Learned estimates of DFT results for real and hypothetical materials:

[ML-r²SCAN] nickel-gallium metallic glass (57 at.% Ni and 43 at.% Ga) (remark: a learned potential made the glass): mass density (ρ) = 8.41 g/cm3
[ML-r²SCAN+rVV10 with HSE06 band edges] InTaO4(−111) (wolframite type) with a Sn(100) overlayer: n-type Schottky barrier = 1.86 eV
[an ML model of the study of adsorption in HSE06 (starting from r²SCAN's structures)] (100) V4Ge2N surface in Pmma: HSE06 ΔE_ads(Cl) = -1.97 eV
[an ML model of a dielectric-dependent hybrid + spin-orbit coupling] AgNbO3/CaTiO3 on LaAlO3(001) (remark: this method failed a lab check): valence band lineup (AgNbO3 measured from CaTiO3) = 1.12 eV
[ML-r²SCAN] (011) LiCrZrS4 surface in Imma, from the bulk band edges: valence band maximum below the vacuum level = 5.17 eV
[ML-HSE06 + spin-orbit coupling] junction between In0.5625Al0.4375As0.9375Sb0.0625 and In0.8125Al0.1875As0.9375P0.0625 (substrate: InP(001)) (remark: this method failed a lab check): conduction band lineup (In0.8125Al0.1875As0.9375P0.0625 measured from In0.5625Al0.4375As0.9375Sb0.0625) = -0.29 eV
[ML-r²SCAN+rVV10] (110) Na2ZnSnTe4 surface in I-42m: valence band maximum below the vacuum level = 4.11 eV
[ML-r²SCAN with HSE06's shift] a-Al26.8Si8.1Hf7.7O28.7N28.7 (remark: a learned potential made the glass; this method failed a lab check): estimated Tauc gap = 4.18 eV